Estimated by a model fitted to DFT

1. Au(111) on an ilmenite-structured ZnTiO3(10−14) substrate: ML-r2SCAN+rVV10 (remark: this method failed a lab check: a work of adhesion's change between two substrates) ideal work of separation (W_sep) 0.73 J/m²
2. YZn(100) with a NbC(100) overlayer: ML-r2SCAN+rVV10 separation work 2.64 J/m²
3. YCuO2(11-20) with a KCuO2(110) overlayer: ML-r2SCAN+rVV10 separation work 1.13 J/m²
4. Pm-3m SrMg(110) on Pn-3m Cu2O(110): ML-r2SCAN+rVV10 (remark: this method failed a lab check: work of separation) separation work 2.58 J/m²
5. ZnGeN2(010) with a Ni2In3(0001) overlayer: ML-r2SCAN+rVV10 (remark: this method failed a lab check: work of separation) separation work 1.83 J/m²
6. Hf(10-11) with a PdHg(110) overlayer: ML-r2SCAN+rVV10 separation work 3.23 J/m²
7. YOF(0001) with a GaAsO4(0001) overlayer: ML-r2SCAN+rVV10 separation work 0.92 J/m²
8. CaZrO3(001) with a KBr(110) overlayer: ML-r2SCAN+rVV10 separation work 0.5 J/m²
9. I4/mmm HfH2(101) on P21/m ZrTe3(001): ML-r2SCAN+rVV10 separation work 1.02 J/m²
10. BaTe2(112) with an Ag3AsS4(110) overlayer: ML-r2SCAN+rVV10 separation work 0.58 J/m²
11. Ti2C(111) with a Hf(0001) overlayer: ML-r2SCAN+rVV10 separation work 5.25 J/m²
12. Fm-3m LuS(100) on Pm-3m PdCu3(111): ML-r2SCAN+rVV10 separation work 2.24 J/m²